Machine-learning estimates, not calculations

Q: What does estimated r²SCAN+rVV10 give for PdS (001) deposited on CaMg2N2 (0001)?
A: The work of separation is 1.45 J/m².

Q: What does estimated r²SCAN+rVV10 give for TaRuSb (100) deposited on cubic CdS (110)?
A: The work of separation is 1.45 J/m².

Task: estimate the estimated r²SCAN+rVV10 result for tetragonal MoO2 (101) deposited on TiTc (110).
Answer: work of separation 3.66 J/m²

Q: What does estimated r²SCAN+rVV10 give for Pnma Pt2Ge3(201) on C2/m Ta2Te3(20-1)?
A: The work of separation is 0.71 J/m².

Q: What does estimated r²SCAN+rVV10 give for Nb3Te (110) deposited on InSb (110) (remark: this method failed a lab check: work of separation)?
A: The work of separation is 2.87 J/m².

Task: estimate the estimated r²SCAN+rVV10 result for HfS2 (0001) deposited on Ca4As2O (001).
Answer: work of separation 0.57 J/m²

Task: estimate the estimated r²SCAN+rVV10 result for CoSn (10-10) deposited on Zr3AlN (021).
Answer: work of separation 3.34 J/m²

Q: What does estimated r²SCAN+rVV10 give for HoRh (110) deposited on SrAg5 (11-21)?
A: The work of separation is 2.03 J/m².

Q: What does estimated r²SCAN+rVV10 give for Ca(001) on CoSi2(111) (fluorite structure) (remark: this method has passed no lab check, and failed one on pairs that react)?
A: The work of separation is 2.57 J/m².

Task: estimate the estimated r²SCAN+rVV10 result for AlInAs2 (112) [zincblende (110)] deposited on BaZnF4 (010).
Answer: work of separation 0.79 J/m²

Q: What does estimated r²SCAN+rVV10 give for Fm-3m Ir(111) on Pnma Ni2Ge(101)?
A: The work of separation is 4.07 J/m².

Q: What does estimated r²SCAN+rVV10 give for CdCl2 (0001) deposited on AgGaSe2 (110)?
A: The work of separation is 0.17 J/m².

Q: What does estimated r²SCAN+rVV10 give for InSe (0001) (P6_3/mmc) deposited on MgO (100)?
A: The work of separation is 0.28 J/m².

Q: What does estimated r²SCAN+rVV10 give for Cmcm ScGe2(021) on P63/mmc V2AlC(0001)?
A: The work of separation is 3.95 J/m².

Task: estimate the estimated r²SCAN+rVV10 result for V2AlC (0001) deposited on Cr (100).
Answer: work of separation 4.08 J/m²

Task: estimate the estimated r²SCAN+rVV10 result for Al3Sc (111) on top of corundum-structured Al2O3 (01−12) (remark: this method failed a lab check: a work of adhesion's change between two substrates).
Answer: work of separation 1.28 J/m²

Q: What does estimated r²SCAN+rVV10 give for Fm-3m PtSn2(111) on P41212 Ti5Si4(100)?
A: The work of separation is 2.1 J/m².

Task: estimate the estimated r²SCAN+rVV10 result for InN (10-10) deposited on AuBr (001).
Answer: work of separation 0.36 J/m²

Task: estimate the estimated r²SCAN+rVV10 result for Mg (0001) deposited on MgAl2O4 (110) (remark: this method failed a lab check: work of separation).
Answer: work of separation 1.03 J/m²

Q: What does estimated r²SCAN+rVV10 give for HfMo2 (100) deposited on Nb3Te (100)?
A: The work of separation is 5.28 J/m².

Q: What does estimated r²SCAN+rVV10 give for Rh(111) on Al-ended AlB2(0001) (aluminium diboride structure) (remark: this method has passed no lab check, and failed one on pairs that react)?
A: The work of separation is 5.14 J/m².

Task: estimate the estimated r²SCAN+rVV10 result for LuIr2 (110) deposited on NbB (001).
Answer: work of separation 4.74 J/m²

Task: estimate the estimated r²SCAN+rVV10 result for TaN (11-20) (P-6m2) deposited on ZnO (11-20) (remark: this method failed a lab check: work of separation).
Answer: work of separation 2.69 J/m²

Q: What does estimated r²SCAN+rVV10 give for I4/mcm Ta2Ni(110) on R-3 MgTiO3(0001) (remark: this method failed a lab check: work of separation)?
A: The work of separation is 2.87 J/m².

Task: estimate the estimated r²SCAN+rVV10 result for P42/mnm IrO2(101) on P4/mmm CoPt(001).
Answer: work of separation 3.61 J/m²

Task: estimate the estimated r²SCAN+rVV10 result for TiRu (100) deposited on NiSi (111).
Answer: work of separation 4.6 J/m²

Q: What does estimated r²SCAN+rVV10 give for cubic GeTe (100) deposited on VFeSb (110)?
A: The work of separation is 1.73 J/m².

Q: What does estimated r²SCAN+rVV10 give for Fm-3m Fe3Al(111) on R-3m RbTmO2(0001) (remark: this method failed a lab check: work of separation)?
A: The work of separation is 0.35 J/m².

Q: What does estimated r²SCAN+rVV10 give for AuSn (10-10) deposited on SrHg (100)?
A: The work of separation is 1.8 J/m².

Q: What does estimated r²SCAN+rVV10 give for Sn (110) deposited on Ba3P14 (010) (remark: this method failed a lab check: work of separation)?
A: The work of separation is 0.58 J/m².

Q: What does estimated r²SCAN+rVV10 give for SrCN2 (01-12) deposited on CdP2 (100)?
A: The work of separation is 0.77 J/m².

Task: estimate the estimated r²SCAN+rVV10 result for Sb2Te (0001) deposited on Ni2In3 (0001).
Answer: work of separation 1.25 J/m²